Rough figures, taken from calculations and perturbed at random

formula  system  method  complex binding energy (neutral pair from neutral constituents, positive means attraction) [eV]
m-HfO2  In-C pair (In_Hf–C_O)  approximate hybrid DFT (HSE06)  3.65